# Properties predicted by machine learning for known or invented materials (not calculations)

Task: estimate the ML-r2SCAN+rVV10 result for bilayer CdC4H2O4(H2O)2 (remark: this method failed a lab check).
Answer: work of separation 0.58 J/m²